Compound	Symmetry	Functional	F$_{vib}$ including zero-point energy at 600 K [meV/atom]
dirubidium trisulfide (Rb$_{2}$S$_{3}$)	Cmc2$_{1}$	ML-DFT (r2SCAN)	-197